Estimates, from a fitted model

# ML-estimated thermal conductivity κ [W/(cm K)]; ML-estimated mean atomic volume [Å³]; ML-estimated enthalpy of formation [eV/atom]; ML-estimated highest optical mode frequency [cm⁻¹]; ML-estimated melting point [kelvins]
Cs0.055YTl0.495Te2Ag0.4 [#122]: 0.0073, 32, -1.1, 170, 1336
Gd2SiAs2O10: 0.0365, 12.4, -2.7, 970, 1649
As1 In2 Se3: 0.0128, 28, -0.49, 260, 1057
Y2Si0.6C0.4O5: 0.0259, 12.5, -3.5, 1300, 2045
Hf3 Sb4 V3: 0.0324, 19.7, -0.53, 260, 1893
Al3 Ge1: 0.67, 17.7, -0.06, 300, 809
Br6 Ge2 Mn3 [#163]: 0.0083, 27, -0.9, 270, 696
Ge1 I3 Li1: 0.0050, 34, -0.71, 260, 559